Within ML-r2SCAN+rVV10, a two-layer GeOTe slab (remark: this method failed a lab check) is found to have a work of adhesion (Wad) of 0.290 J m⁻².

Within ML-r2SCAN+rVV10, a two-layer Ta₂PSe₂ slab (remark: this method failed a lab check) is found to have a work of adhesion (Wad) of 0.382 J m⁻².

a two-layer SiPO₃H slab was studied in ML-r2SCAN+rVV10 (remark: this method failed a lab check), where its work of adhesion (Wad) equals 0.213 J m⁻².

a two-layer TaInTe₃ slab was studied in ML-r2SCAN+rVV10 (remark: this method failed a lab check), where its work of adhesion (Wad) equals 0.319 J m⁻².

a two-layer InTe slab was studied in ML-r2SCAN+rVV10 (remark: this method failed a lab check), where its work of adhesion (Wad) equals 0.229 J m⁻².

Within ML-r2SCAN+rVV10, a two-layer W₂CoCl₁₀ slab (remark: this method failed a lab check) is found to have a work of adhesion (Wad) of 0.225 J m⁻².

Within ML-r2SCAN+rVV10, a two-layer VTe slab (remark: this method failed a lab check) is found to have a work of adhesion (Wad) of 0.346 J m⁻².

Within ML-r2SCAN+rVV10, a two-layer CoTe₂ slab (remark: this method failed a lab check) is found to have a work of adhesion (Wad) of 0.786 J m⁻².

a two-layer Mg₂In₂Te₅ slab was studied in ML-r2SCAN+rVV10 (remark: this method failed a lab check), where its work of adhesion (Wad) equals 0.244 J m⁻².

a two-layer Zr₂PTe₂ slab was studied in ML-r2SCAN+rVV10 (remark: this method failed a lab check), where its work of adhesion (Wad) equals 0.361 J m⁻².

Within ML-r2SCAN+rVV10, a two-layer Ta₂PdTe₆ slab (remark: this method failed a lab check) is found to have a work of adhesion (Wad) of 0.352 J m⁻².

Within ML-r2SCAN+rVV10, a two-layer VCuAs₂S₆ slab (remark: this method failed a lab check) is found to have a work of adhesion (Wad) of 0.289 J m⁻².

a two-layer MoCu₂Se₄ slab was studied in ML-r2SCAN+rVV10 (remark: this method failed a lab check), where its work of adhesion (Wad) equals 0.316 J m⁻².

a two-layer Ni₂PTe₂ slab was studied in ML-r2SCAN+rVV10 (remark: this method failed a lab check), where its work of adhesion (Wad) equals 0.361 J m⁻².

Within ML-r2SCAN+rVV10, a two-layer PbBi₂Te₂Se₂ slab (remark: this method failed a lab check) is found to have a work of adhesion (Wad) of 0.299 J m⁻².